ML-DFT-r2SCAN gives Sm₂Pd₂Sb (P4/mbm) a bulk resistivity at room temperature of 43.6 μΩ·cm.
ML-DFT-HSE06 gives GaB₇P₂O₁₇ (P1) an ε_inf of 2.58.